Throughout this document, values are a machine-learned model's estimates of what the named functional would produce, not calculations or measurements. Some random noise has been added.

Going by estimated HSE06, the binding energy (neutral pair relative to its separate neutral parts, positive if bound) for monolayer MoSe2 containing substitutional H on the Se site and Ta occupying one Mo site as nearest neighbours should be about 0.5 eV.
The estimated HSE06 functional places the binding energy for the Co interstitial and interstitial S in adjacent positions in the InGaAs2 (P-4m2) lattice (remark: all defects neutral) at 1.17 eV.
According to estimated HSE06, the binding energy (separated minus paired, all defects neutral) for the nearest-neighbour configuration of an interstitial B atom and a single Ga atom replacing Ce in CeO2 equals 3.4 eV.
This section concerns a single Sn atom replacing Si and H on the N sublattice side by side in Si3N4 (P63/m), whose complex binding energy (sum of the two neutral formation energies minus that of the neutral pair) in estimated HSE06 is about 1.67 eV.
The short answer is that the estimated HSE06 binding energy (separated minus paired, all defects neutral) for the H adatom and the As_Mo substitutional defect on neighbouring sites in monolayer MoTe2 is about 1.2 eV.
Result for the nearest-neighbour configuration of one Au atom in place of a host La atom and the Mo interstitial in rhombohedral LaAlO3, estimated HSE06 level, neutral-state binding energy: 6.78 eV.
For a single Br atom replacing C in the first coordination shell of Na substituting for Si in SiC (P63mc), we find the estimated HSE06 binding energy (cost of moving the two defects far apart, all species neutral) to be 5.0 eV.
Next is the first-neighbour pair formed by C at a site normally held by O and Li occupying one Ti site in TiO2 (I41/amd), where estimated HSE06 puts the neutral binding energy (referenced to the two isolated neutral defects, positive if pairing is favoured) at 4.0 eV.
Question: For an interstitial Al atom immediately neighbouring Sn at a site normally held by Ge in quartz-type GeO2, what is the pair stabilization energy (energy saved by combining two neutral defects into a neutral complex) in estimated HSE06? Answer: 2.39 eV.
Within estimated HSE06, the neutral complex binding energy for P at a site normally held by N directly beside one Bi atom in place of a host N atom in cubic BN comes to 1.2 eV.
[estimated HSE06] The pair binding strength (energy by which the neutral pair lies below its separate neutral constituents) for the 1NN complex of Pt substituting for Al with the Zn_Al substitutional defect in rhombohedral LaAlO3 is 0.7 eV.
For an extra C atom between lattice sites and one Bi atom in place of a host La atom side by side in hexagonal La2O3 (remark: all defects neutral), we find the estimated HSE06 pair binding energy to be 3.64 eV.
Estimated HSE06 | InGaZnO4 (P2/m) containing a single Ag atom replacing Zn and one Pt atom in place of a host Zn atom as nearest neighbours | binding energy (energy released when two neutral defects form a neutral pair) | 2.4 eV
The estimated HSE06 number for the binding energy (energy released when two neutral defects form a neutral pair) of hafnon, HfSiO4 with Co on the Si sublattice sitting right next to a single Sc interstitial is 7.37 eV.
The complex binding energy (sum of the two neutral formation energies minus that of the neutral pair) for the nearest-neighbour pair of W occupying one Si site and an extra Nb atom between lattice sites in SiC (F-43m), according to estimated HSE06, is 2.4 eV.
With exchange and correlation described by estimated HSE06, the neutral-state binding energy for the Au_i defect immediately neighbouring Sb at a site normally held by Si in Si3N4 is 3.0 eV.
Q: What is the estimated HSE06 binding energy (drop in energy from two distant neutral defects to one neutral pair) for the nearest-neighbour configuration of Al at a site normally held by Sn and the As-on-O substitution in rutile SnO2? A: 2.2 eV.
When Nb at a site normally held by Ca directly beside an extra Zr atom between lattice sites in fluorite CaF2 is treated with estimated HSE06, the pair stabilization energy (energy saved by combining two neutral defects into a neutral complex) is 1.0 eV.
